Estimated by a model fitted to DFT

Calculations on the Al_Hf-Nb_Hf complex in polar orthorhombic HfO2 with estimated HSE06 yield a neutral complex dissociation energy of 3.21 eV.
With surrogate HSE06, we obtain for Ge substituting for Ga as a nearest neighbour of the Zn_Ga substitutional defect in wurtzite GaN a binding energy (positive if they attract) (Ge_Ga(+1) + Zn_Ga(-1) → Ge_Ga–Zn_Ga(0)) of 0.52 eV.
With estimated HSE06, we obtain for one B atom in place of a host Si atom immediately neighbouring Hf on the Si sublattice in α-quartz SiO2 (P3221) a pair binding energy for a Fermi level at mid-gap of 0.31 eV.
Calculations on Mg substituting for Si paired with one Cd atom in place of a host Si atom at nearest-neighbour distance in 4H-SiC with ML-estimated HSE06 yield a Fermi-level-dependent binding energy at the conduction band's bottom of -1.84 eV.